# Neural-network predictions for real and hypothetical materials

amorphous Al45Si33Mg13Sr9 oxide was studied in ML-r²SCAN (remark: a learned potential made the glass), where its estimated bandgap with tail states equals 4.27 eV.
Sb9Te73Se18 glass was studied in ML-r²SCAN+D3 (remark: a learned potential made the glass), where its estimated E_g (without band tails) equals 0.87 eV.
Within ML-r²SCAN, 43.3SiO2·39.8MgO·17Al2O3 glass (remark: a learned potential made the glass) is found to have an estimated bandgap with tail states of 4.20 eV.
Si0.57Y0.25La0.18O1.254N0.354 glass was studied in ML-r²SCAN (remark: a learned potential made the glass), where its estimated bandgap with tail states equals 3.57 eV.
Within ML-HSE06, 30.7Ta2O5·39.2TiO2·30.1SiO2 glass (remark: a learned potential made the glass) is found to have an estimated bandgap with tail states of 4.42 eV.
Within ML-r²SCAN, Si0.63Y0.21Ta0.12Ti0.04O1.06N0.596 glass (remark: a learned potential made the glass) is found to have an estimated bandgap with tail states of 2.57 eV.
Within ML-HSE06, Si11Sb39Te17S33 glass (remark: a learned potential made the glass) is found to have an estimated E_g (without band tails) of 1.77 eV.
Ge28Si21Te43Se8 glass was studied in ML-HSE06 (remark: a learned potential made the glass), where its estimated E_g (without band tails) equals 1.53 eV.
Within ML-r²SCAN+D3, Ge22Sb20Se58 glass (remark: a learned potential made the glass) is found to have an estimated E_g (without band tails) of 1.54 eV.
Within ML-HSE06, amorphous Te90Ta10 oxynitride with 36% N (remark: a learned potential made the glass) is found to have an estimated bandgap with tail states of 2.55 eV.
Within ML-HSE06, amorphous Ge42As12Sb16S30 (remark: a learned potential made the glass) is found to have an estimated E_g (without band tails) of 1.54 eV.
Within ML-r²SCAN, Al0.52Si0.48O1.491N0.166 glass (remark: a learned potential made the glass) is found to have an estimated bandgap with tail states of 3.83 eV.
42.7Al2O3·39.1Ta2O5·18.2SiO2 glass was studied in ML-r²SCAN (remark: a learned potential made the glass), where its estimated bandgap with tail states equals 3.78 eV.
Within ML-r²SCAN, amorphous Si71Ta29 oxynitride with 40% N (remark: a learned potential made the glass) is found to have an estimated bandgap with tail states of 2.34 eV.
89.5SiO2·10.5Sc2O3 glass was studied in ML-HSE06 (remark: a learned potential made the glass), where its estimated bandgap with tail states equals 5.79 eV.
72.8SiO2·8.7Al2O3·18.5MgO glass was studied in ML-r²SCAN (remark: a learned potential made the glass), where its estimated bandgap with tail states equals 4.54 eV.
Si0.65Al0.29Sr0.06O1.514N0.187 glass was studied in ML-HSE06 (remark: a learned potential made the glass), where its estimated bandgap with tail states equals 4.94 eV.
As29Sb71 glass was studied in ML-r²SCAN+D3 (remark: a learned potential made the glass), where its estimated E_g (without band tails) equals 1.05 eV.
Within ML-HSE06, Si18As21Se61 glass (remark: a learned potential made the glass) is found to have an estimated E_g (without band tails) of 2.60 eV.
Ge8As20Se46S26 glass was studied in ML-r²SCAN+D3 (remark: a learned potential made the glass), where its estimated E_g (without band tails) equals 1.89 eV.
Within ML-HSE06, Sb33Se67 glass (remark: a learned potential made the glass) is found to have an estimated E_g (without band tails) of 1.46 eV.
amorphous Sc53As25Ta22 oxide was studied in ML-r²SCAN (remark: a learned potential made the glass), where its estimated bandgap with tail states equals 3.78 eV.
37.9Ga2O3·57.1TiO2·5Al2O3 glass was studied in ML-r²SCAN (remark: a learned potential made the glass), where its estimated bandgap with tail states equals 3.14 eV.
Within ML-r²SCAN, Si0.83Mg0.17O1.286N0.363 glass (remark: a learned potential made the glass) is found to have an estimated bandgap with tail states of 3.73 eV.
Si0.57Sr0.22Y0.21O1.077N0.398 glass was studied in ML-HSE06 (remark: a learned potential made the glass), where its estimated bandgap with tail states equals 4.38 eV.
amorphous Al96Y4 oxide was studied in ML-r²SCAN (remark: a learned potential made the glass), where its estimated bandgap with tail states equals 4.14 eV.
Within ML-r²SCAN, 58.8La2O3·16.7Al2O3·24.6SiO2 glass (remark: a learned potential made the glass) is found to have an estimated bandgap with tail states of 4.13 eV.
Ga15Ge9Te76 glass was studied in ML-r²SCAN+D3 (remark: a learned potential made the glass), where its estimated E_g (without band tails) equals 0.94 eV.
Within ML-r²SCAN, 40.9MgO·29.5SiO2·13.6La2O3·15.9TiO2 glass (remark: a learned potential made the glass) is found to have an estimated bandgap with tail states of 3.57 eV.
Ge31Si11Te27Se31 glass was studied in ML-r²SCAN+D3 (remark: a learned potential made the glass), where its estimated E_g (without band tails) equals 1.32 eV.
80.8SiO2·15.5MgO·3.6Sc2O3 glass was studied in ML-r²SCAN (remark: a learned potential made the glass), where its estimated bandgap with tail states equals 4.43 eV.
amorphous Se69Sc31 oxynitride with 27% N was studied in ML-HSE06 (remark: a learned potential made the glass), where its estimated bandgap with tail states equals 3.50 eV.